Machine-learning estimates, not calculations

ML-predicted HSE06 run on zircon (ZrSiO4), Ni substituting for Si with Y at a site normally held by Zr as its nearest neighbour finished: E_B (neutral) = 0.68 eV
estimated HSE06 run on α-CaF2, extra H atom between lattice sites and substitutional Ta on the Ca site side by side (remark: shallow levels aren't counted) finished: charge transition level (0/-1) below the conduction band minimum = 0.99 eV
estimated HSE06 run on bulk hexagonal BN, As on the N sublattice and one Nb atom in place of a host B atom on neighbouring sites finished: binding energy (positive if they attract) (As_N(0) + Nb_B(0) → As_N–Nb_B(0)) = 1.26 eV
surrogate HSE06 run on zinc-blende SiGe in F-43m, As on Si's site next to Bi on Ge's site, an ordered alloy (remark: shallow levels aren't counted) finished: transition level above valence band (+1/0) = 0.74 eV